Estimated by a model fitted to DFT

With ML-r²SCAN+rVV10, we obtain for the cubic TiC (100)/orthorhombic Pd$_3$B (001) interface a separation work of 2.4 J m-2. Calculations on the cubic CoGa (110)/monoclinic Al$_2$O$_3$ (100) interface with ML-r²SCAN+rVV10 (remark: this method failed a lab check: work of separation) yield a separation work of 0.4 J m-2. Calculations on the cubic Cu (100)/orthorhombic SrCaGe (101) interface with ML-r²SCAN+rVV10 (remark: this method failed a lab check: work of separation) yield a separation work of 1.8 J m-2. Calculations on the hexagonal Ho (0001)/cubic Na (111) interface with ML-r²SCAN+rVV10 yield a separation work of 1.2 J m-2. With ML-r²SCAN+rVV10, we obtain for a Zr (0001) coating on Sn-ended 211 MAX-type Zr$_2$SnC (0001) (remark: this method has passed no lab check, and failed one on pairs that react) an ideal work of separation (W$_{sep}$) of 3.5 J m-2. With ML-r²SCAN+rVV10, we obtain for the orthorhombic TiSi (210)/cubic HoN (100) interface (remark: this method failed a lab check: work of separation) a separation work of 1.9 J m-2. Calculations on the hexagonal PtSn (10$\bar{1}$0)/hexagonal Zr$_3$Al$_3$C$_5$ (0001) interface with ML-r²SCAN+rVV10 yield a separation work of 2.1 J m-2. With ML-r²SCAN+rVV10, we obtain for the tetragonal CrO$_2$ (101)/orthorhombic MgGeN$_2$ (100) interface (remark: this method failed a lab check: work of separation) a separation work of 2 J m-2. With ML-r²SCAN+rVV10, we obtain for the cubic ScNi$_2$ (111)/orthorhombic SrCaSi (001) interface (remark: this method failed a lab check: work of separation) a separation work of 2.5 J m-2. Calculations on the tetragonal SrNb$_4$O$_6$ (001)/hexagonal TaB$_2$ (10$\bar{1}$1) interface with ML-r²SCAN+rVV10 yield a separation work of 1.2 J m-2. Calculations on the hexagonal Ta$_4$AlC$_3$ (0001)/hexagonal LaSeF (10$\bar{1}$4) interface with ML-r²SCAN+rVV10 (remark: this method failed a lab check: work of separation) yield a separation work of 1.6 J m-2. Calculations on P63/mmc Ta2AlC(0001) on Pnma TiB(101) with ML-r²SCAN+rVV10 yield a separation work of 4.8 J m-2. Calculations on the cubic Ir (111)/cubic NdS (100) interface with ML-r²SCAN+rVV10 yield a separation work of 2.8 J m-2. With ML-r²SCAN+rVV10, we obtain for the tetragonal MnPt (110)/hexagonal Nb$_3$Se$_4$ (10$\bar{1}$0) interface a separation work of 1.7 J m-2. With ML-r²SCAN+rVV10, we obtain for the rhombohedral NaTmS$_2$ (10$\bar{1}$4)/orthorhombic SiS$_2$ (010) interface a separation work of 0.3 J m-2. Calculations on the cubic Mo$_3$Al$_2$C (100)/cubic Ir (110) interface with ML-r²SCAN+rVV10 yield a separation work of 5.5 J m-2. Calculations on a Re (0001) coating on fluorite-type SrF$_2$ (110) with ML-r²SCAN+rVV10 (remark: this method failed a lab check: a work of adhesion's change between two substrates) yield an ideal work of separation (W$_{sep}$) of 0.4 J m-2. With ML-r²SCAN+rVV10, we obtain for the cubic LiH (100)/tetragonal Bi$_2$OS$_2$ (001) interface a separation work of 0.4 J m-2. With ML-r²SCAN+rVV10, we obtain for the cubic TiC (100)/trigonal MgBe$_2$N$_2$ (0001) interface (remark: this method failed a lab check: work of separation) a separation work of 0.8 J m-2. With ML-r²SCAN+rVV10, we obtain for the tetragonal Ni$_3$P (110)/monoclinic SrBi$_2$O$_4$ (100) interface (remark: this method failed a lab check: work of separation) a separation work of 0.6 J m-2. With ML-r²SCAN+rVV10, we obtain for the cubic PbS (111)/cubic AlSb (111)B interface a separation work of 1.1 J m-2. Calculations on the tetragonal TiAl (001)/cubic Pt (110) interface with ML-r²SCAN+rVV10 yield a separation work of 6.5 J m-2. With ML-r²SCAN+rVV10, we obtain for the cubic NiMnSb (100)/trigonal HfTe$_2$ (0001) interface a separation work of 1.2 J m-2. Calculations on the rhombohedral NaYS$_2$ (10$\bar{1}$4)/orthorhombic SrZnO$_2$ (001) interface with ML-r²SCAN+rVV10 yield a separation work of 1.1 J m-2. Calculations on the cubic RuAl (100)/rhombohedral Ag$_3$AsS$_3$ (11$\bar{2}$0) interface with ML-r²SCAN+rVV10 (remark: this method failed a lab check: work of separation) yield a separation work of 3.1 J m-2. Calculations on the hexagonal Nb$_3$S$_4$ (10$\bar{1}$0)/tetragonal AlInAs$_2$ (100) [zincblende (110)] interface with ML-r²SCAN+rVV10 (remark: this method failed a lab check: work of separation) yield a separation work of 1.1 J m-2. With ML-r²SCAN+rVV10, we obtain for Sn(100) on V-ended V3Si(001) (A15 structure) (remark: this method has passed no lab check, and failed one on pairs that react) an ideal work of separation (W$_{sep}$) of 2.7 J m-2. With ML-r²SCAN+rVV10, we obtain for the cubic YMg (111)/trigonal CaCd$_2$Sb$_2$ (0001) interface (remark: this method failed a lab check: work of separation) a separation work of 2.2 J m-2. Calculations on the orthorhombic Cu$_2$GeTe$_3$ (121)/cubic LiGa (110) interface with ML-r²SCAN+rVV10 yield a separation work of 1.3 J m-2. Calculations on Fm-3m Cu(111) on Pm-3m MgPd(100) with ML-r²SCAN+rVV10 yield a separation work of 3.1 J m-2. Calculations on the orthorhombic LaRh (010)/hexagonal YSi$_2$ (10$\bar{1}$0) interface with ML-r²SCAN+rVV10 yield a separation work of 2.5 J m-2. Calculations on the tetragonal ZrAl$_3$ (001)/monoclinic Gd$_3$BiO$_3$ (100) interface with ML-r²SCAN+rVV10 (remark: this method failed a lab check: work of separation) yield a separation work of 1.5 J m-2.